1. ErSi2 (C2/m, #12): ML-r2SCAN (remark: 4f moments left out) magnetic moment per atom 0.000 μ_B/atom